crystal & theory & remark & work of separation [J/m²] \\
\hline
Sb (0001) bonded to NiSi (210) & ML-r2SCAN+rVV10 & this method failed a lab check & 1.09 \\
Tl(0001) on Ta2O5(100) (B-type pentoxide structure) & ML-r2SCAN+rVV10 & this method failed a lab check & 0.47 \\
Co (0001) bonded to NiSi (011) & ML-r2SCAN+rVV10 & this method failed a lab check & 3.58 \\
Ag (111) bonded to ReB2 (11−20) & ML-r2SCAN+rVV10 & this method failed a lab check & 2.82 \\
Pb (001) bonded to Al-terminated V2AlC (0001) & ML-r2SCAN+rVV10 & this method failed a lab check & 1.28 \\
Zn(0001) on Nb2C(01−11) (anti-CdI2 structure) & ML-r2SCAN+rVV10 & this method failed a lab check & 2.55 \\
TiN (001) bonded to Mg-terminated MgB2 (0001) & ML-r2SCAN+rVV10 & this method failed a lab check & 1.53 \\
RuAl (110) bonded to Nb-terminated Nb2AlC (0001) & ML-r2SCAN+rVV10 & this method failed a lab check & 5.19 \\
Cu (001) bonded to polar orthorhombic hafnia-structured ZrO2 (110) & ML-r2SCAN+rVV10 & this method failed a lab check & 1.40 \\
Tl (0001) bonded to YOF (0001) & ML-r2SCAN+rVV10 & this method failed a lab check & 0.32 \\
Co (0001) bonded to Ni2Si (101) & ML-r2SCAN+rVV10 & this method failed a lab check & 4.11 \\
W (110) bonded to Ti-terminated Ti2SC (0001) & ML-r2SCAN+rVV10 & this method failed a lab check & 5.08 \\
Pd(111) on NaCl(001) (rock salt structure) & ML-r2SCAN+rVV10 & this method failed a lab check & 0.59 \\
Ni(001) on MoO2(100) (tugarinovite structure) & ML-r2SCAN+rVV10 & this method failed a lab check & 2.26 \\
Rh(111) on Nb2C(01−12) (anti-CdI2 structure) & ML-r2SCAN+rVV10 & this method failed a lab check & 4.51 \\
La(001) on MoSi-ended Mo3Si(001) (A15 structure) & ML-r2SCAN+rVV10 & this method failed a lab check & 2.94 \\
Rh(111) on TiAl-ended Ti3AlN(001) (antiperovskite structure) & ML-r2SCAN+rVV10 & this method failed a lab check & 5.10 \\
TiN (001) bonded to Li2O (111) & ML-r2SCAN+rVV10 & this method failed a lab check & 0.74 \\
Pd (001) bonded to MgSiN2 (010) & ML-r2SCAN+rVV10 & this method failed a lab check & 2.07 \\
V (110) bonded to MoN (0001) & ML-r2SCAN+rVV10 & this method failed a lab check & 5.82 \\
Nb (110) bonded to Sn-terminated CaSnO3 (010) & ML-r2SCAN+rVV10 & this method failed a lab check & 3.75 \\
Ce(001) on TiO2-ended BaTiO3(001) (cubic perovskite structure) & ML-r2SCAN+rVV10 & this method failed a lab check & 2.84 \\
V (110) bonded to B2O3 (01−11) & ML-r2SCAN+rVV10 & this method failed a lab check & 1.12 \\
Ni (111) bonded to Sr-terminated SrVO3 (001) & ML-r2SCAN+rVV10 & this method failed a lab check & 1.24 \\
Na (110) bonded to ThO2 (111) & ML-r2SCAN+rVV10 & this method failed a lab check & 0.42 \\
Al3Sc(111) on MoB(112) (α-MoB structure) & ML-r2SCAN+rVV10 & this method failed a lab check & 3.25 \\
Au (111) bonded to Al-terminated Ti2AlN (0001) & ML-r2SCAN+rVV10 & this method failed a lab check & 3.09 \\
RuAl (110) bonded to Al-terminated Ta2AlC (0001) & ML-r2SCAN+rVV10 & this method failed a lab check & 4.21 \\
Cd (0001) bonded to Ni2B (112) & ML-r2SCAN+rVV10 & this method failed a lab check & 2.32 \\
V(110) on TiB(210) (FeB structure) & ML-r2SCAN+rVV10 & this method failed a lab check & 4.87 \\
In (101) bonded to Y2SiO5 (−111) & ML-r2SCAN+rVV10 & this method failed a lab check & 0.68 \\
Pd(001) on ScB2(10−11) (aluminium diboride structure) & ML-r2SCAN+rVV10 & this method failed a lab check & 4.30 \\